Estimates from a network trained on simulations for possibly hypothetical materials.

ML-r2SCAN with hybrid band edges run on gallium nitride with an a-Nb0.6Ge0.4O1.4N0.6 overlayer (remark: a learned potential made the glass; this method failed a lab check) finished: electron barrier = 0.50 eV